At the ML-HSE06+SOC level, a Ga₀.₅Al₀.₅As/Al₀.₆₂₅In₀.₃₇₅P heterostructure (substrate: GaAs(001)) (remark: this method failed a lab check) shows a conduction band discontinuity ΔEc (positive if higher in In₀.₃₇₅Al₀.₆₂₅P) of -0.3 eV.

According to ML-HSE06+SOC, an In₀.₁₂₅Al₀.₄₃₇₅Ga₀.₄₃₇₅As/In₀.₅₆₂₅Al₀.₄₃₇₅As₀.₃₁₂₅P₀.₆₈₇₅ heterostructure (substrate: GaAs(001)) (remark: this method failed a lab check) has a conduction band discontinuity ΔEc (positive if higher in In₀.₅₆₂₅Al₀.₄₃₇₅As₀.₃₁₂₅P₀.₆₈₇₅) of 0.0 eV.

At the ML-HSE06+SOC level, a Ga₀.₅₆₂₅Al₀.₄₃₇₅As/Si heterostructure (substrate: Si₀.₇₅Ge₀.₂₅(001)) (remark: this method failed a lab check) shows a conduction band discontinuity ΔEc (positive if higher in Si) of -0.6 eV.

At the ML-HSE06+SOC level, an AlAs/MgS₀.₆₂₅Se₀.₁₂₅Te₀.₂₅ heterostructure (substrate: MgS(001)) (remark: this method failed a lab check) shows a conduction band discontinuity ΔEc (positive if higher in MgS₀.₆₂₅Se₀.₁₂₅Te₀.₂₅) of 0.2 eV.